According to ML-r2SCAN, the neutral oxygen vacancy in SbNi2O4 [P-1, no. 2] (O-rich) has a formation energy E_f of 2.83 eV. At the ML-r2SCAN level, a neutral Ti vacancy in AlTi4Sb3 [P63/mmc] (Ti-rich) shows a formation energy E_f of 1.56 eV. According to ML-r2SCAN, the neutral oxygen vacancy in Pt3AcO4 [Pm-3n, no. 223] (O-rich) has a formation energy E_f of 2.84 eV. At the ML-HSE06 level, the neutral oxygen vacancy in TaCaNa6O8 [P2, no. 3] (O-rich) shows a formation energy E_f of -0.04 eV. According to ML-r2SCAN, the neutral magnesium vacancy in Mg5Pt2Y5 [Cmcm, no. 63] (Mg-rich) has a formation energy E_f of 1.16 eV. According to ML-r2SCAN, the neutral copper vacancy in Cu6ScGe4 [R-3m, no. 166] (Cu-rich) has a formation energy E_f of 0.29 eV. At the ML-r2SCAN level, the neutral aluminum vacancy in Al3MnGe [Cm, no. 8] (Al-rich) shows a formation energy E_f of 0.81 eV. At the ML-r2SCAN+rVV10 level, the neutral cadmium vacancy in C6H8CdBr2S2 [P21/m, no. 11] (Cd-rich) shows a formation energy E_f of 2.97 eV. According to ML-r2SCAN, the neutral manganese vacancy in Ru2Ir2SnV2Mn [Cm, no. 8] (Mn-rich) has a formation energy E_f of 1.62 eV. According to ML-HSE06, the neutral oxygen vacancy in Ga3LuO6 [Pca21, no. 29] (O-rich) has a formation energy E_f of 4.51 eV. At the ML-r2SCAN level, the neutral carbon vacancy in GeC2N4 [Pn-3m, no. 224] (C-rich) shows a formation energy E_f of 2.42 eV. According to ML-r2SCAN, a neutral Ca vacancy in CaHgMo2O8 [P21/c] (Ca-rich) has a formation energy E_f of 10.87 eV. At the ML-r2SCAN level, the neutral iron vacancy in Zn2Ni5Fe [I4/mmm, no. 139] (Fe-rich) shows a formation energy E_f of 1.82 eV. At the ML-r2SCAN level, the neutral oxygen vacancy in Nb2Ba3O5S2 [I4/mmm, no. 139] (O-rich) shows a formation energy E_f of 6.00 eV. At the ML-r2SCAN level, the neutral nitrogen vacancy in MoZr3N6 [Iba2, no. 45] (N-rich) shows a formation energy E_f of 2.06 eV. At the ML-r2SCAN level, the neutral nitrogen vacancy in ordered Ga0.75Al0.25N [Cm, no. 8] (N-rich) shows a formation energy E_f of 4.19 eV. At the ML-r2SCAN level, the neutral platinum vacancy in Au5Pt3 [Cmmm, no. 65] (Pt-rich) shows a formation energy E_f of 0.34 eV. According to ML-r2SCAN+U+rVV10, the neutral molybdenum vacancy in MoGdO4 [I41/amd, no. 141] (Mo-rich) has a formation energy E_f of 4.58 eV. According to ML-r2SCAN, the neutral hafnium vacancy in Ca8Hf [C2/m, no. 12] (Hf-rich) has a formation energy E_f of 0.91 eV. According to ML-r2SCAN, the neutral lanthanum vacancy in ScLa3O6 [R-3, no. 148] (La-rich) has a formation energy E_f of 12.50 eV. At the ML-r2SCAN level, the neutral copper vacancy in InCu3 [Fm-3m, no. 225] (Cu-rich) shows a formation energy E_f of 0.02 eV. According to ML-r2SCAN+rVV10, a neutral O vacancy in Sr2PdGeO6 [Fm-3m] (O-rich) has a formation energy E_f of 1.44 eV. At the ML-r2SCAN level, the neutral mercury vacancy in ordered Mg0.5Hg0.25Cd0.25S [I-42m, no. 121] (Hg-rich) shows a formation energy E_f of 3.38 eV. According to ML-r2SCAN, the neutral calcium vacancy in ordered Ca0.75Sr0.25TiO3 [I4mm, no. 107] (Ca-rich) has a formation energy E_f of 9.30 eV. According to ML-r2SCAN, the neutral nitrogen vacancy in Nb8N7 [C2/m, no. 12] (N-rich) has a formation energy E_f of 1.97 eV. At the ML-r2SCAN level, the neutral oxygen vacancy in bismuth chromite [Pnma, no. 62] (O-rich) shows a formation energy E_f of 4.33 eV. At the ML-r2SCAN level, the neutral magnesium vacancy in Pt2Pd2Mg [I4/mmm, no. 139] (Mg-rich) shows a formation energy E_f of 3.30 eV. According to ML-r2SCAN, a neutral Mn vacancy in Ru2MnGa [Fm-3m] (Mn-rich) has a formation energy E_f of 3.08 eV. According to ML-r2SCAN, the neutral bismuth vacancy in Ba5Ge2Bi [I4/mcm, no. 140] (Bi-rich) has a formation energy E_f of 3.35 eV. According to ML-r2SCAN+U, the neutral strontium vacancy in Ni7SrO12 [Im-3, no. 204] (Sr-rich) has a formation energy E_f of 9.54 eV. According to ML-r2SCAN, the neutral oxygen vacancy in silicon diphosphate [P21, no. 4] (O-rich) has a formation energy E_f of 4.17 eV. According to ML-r2SCAN, the neutral oxygen vacancy in Ti5Hf2N3O2 [Immm, no. 71] (O-rich) has a formation energy E_f of 5.43 eV.